A fitted model's guesses for real and hypothetical materials.

| Compound | Space group | Theory | Estimated bandgap [eV] |
|---|---|---|---|
| Co9Fe9Sr3Ge7 | P63/mmc | ML-HSE | 0.00 |
| C13H14O2 | P21 | ML-G0W0 with spin-orbit coupling | 5.70 |
| Cs2PbTa2O6Cl2 | I41/amd | ML-HSE | 4.00 |
| C13H23BN2 | P21 | ML-DD-RSH-CAM with spin-orbit coupling | 7.42 |
| Al4Sb3P | I-42m | ML-evGW0 | 1.97 |
| RuSCl2 | Pna21 | an ML model of an optimally tuned hybrid with spin-orbit coupling | 2.41 |
| TiSnPb4O12 | Cmmm | ML-DD-RSH-CAM with spin-orbit coupling | 2.36 |
| Sn7MnSrO16 | P1 | ML-PBE0 | 2.41 |
| AlIn3Sb4 | I-42m | ML-GW (G₀W₀@HSE06) | 0.91 |
| V7Tl24AsO56 | Fmm2 | ML-HSE | 1.28 |
| NaAuSnSe3 | C2/m | ML-HSE | 1.33 |
| K2CrO6Se | Pnma | ML-HSE | 3.98 |
| MnY16SbO35 | R3m | ML-HSE | 1.71 |
| RuRb2Cl6 | Fm-3m | ML-HSE | 1.71 |
| Bi2PbSrO6 | P42/n | ML-HSE | 2.66 |
| PbAg3Li3Br8 | R-3m | ML-G0W0 with spin-orbit coupling | 3.91 |